Predictions of a model fitted to DFT for possibly hypothetical materials (not simulated directly):

When a Co2Sb(210) slab (space group Pnma) is calculated with ML-RPBE, the ΔE_H (RPBE) is -0.5 eV.
We ran ML-r²SCAN+rVV10 on the single-layer SnS/Re(10-10) interface and found that its unrelaxed W_sep is 3.1 J/m^2.
We ran ML-r²SCAN+rVV10 with HSE06 band edges on trigonal La2O2S(0001) on top of tetragonal Ca4Bi2O(001), lattice match 2 and found that its hole barrier from La2O2S into Ca4Bi2O is -3.3 eV.
We ran an ML model of a learned potential on amorphous Ge84Sc14Y2 oxynitride with 20% N and found that its density (d) is 3.8 g cm⁻³.
We ran ML-r2SCAN on the largely disordered TiTl/a-HfO2 interface (remark: a learned potential made the glass) and found that its rigid work of separation is 2.1 J/m^2.
When Cs8Ga5H15 (space group Fd-3) is calculated with ML-r2SCAN, the hole eff. mass is 9 m_e.
We ran ML-PBEsol on Zr3W (space group I-42m) and found that its shear modulus G is 27 GPa.
When Tb3Ni2Ge3Pt2 (space group P213) is calculated with ML-r2SCAN, the bulk modulus K is 123 GPa.
When cubic Mg2Si(110) on top of cubic CeO2(110) is calculated with ML-r²SCAN+rVV10 with HSE06 band edges, the hole barrier from Mg2Si into CeO2 is 2.8 eV.
We ran ML-r2SCAN on a dilute Ag solute in Ir (space group Fm-3m) and found that its ΔH_sol (elemental solute reference) is 1.6 eV.
We ran ML-r2SCAN on MnV2GeO8 (space group P-3m1) and found that its static dielectric constant is 12.
When an interstitial H atom (H_i) in HgBe7Te8 (space group Pm) is calculated with an ML model of the study of a defect (r²SCAN+rVV10, against HSE06's band edges) (remark: further charges may be stable), the mid-gap defect formation energy in the most favourable chemical-potential limit is 1.4 eV.